Surrogate-model predictions

Formula & Method & Remark & W$_{sep}$ [J m⁻²] \\
\hline
P6/mmm YGa$_2$(11$\bar{2}$0) covered by P6/mmm NbB$_2$(10$\bar{1}$1) & ML-r2SCAN+rVV10 & - & 2.4 \\
P63/mmc Hf2S(10-12) on C2/m Ni3Sn4(100) & ML-r2SCAN+rVV10 & - & 3.6 \\
I$\bar{4}$2d CdSnAs$_2$(110) covered by Fm$\bar{3}$m Ir(111) & ML-r2SCAN+rVV10 & this method failed a lab check: work of separation & 2.7 \\
P6/mmm YbSi$_2$(11$\bar{2}$1) covered by P6$_3$/mmc MnAs(10$\bar{1}$0) & ML-r2SCAN+rVV10 & - & 1.8 \\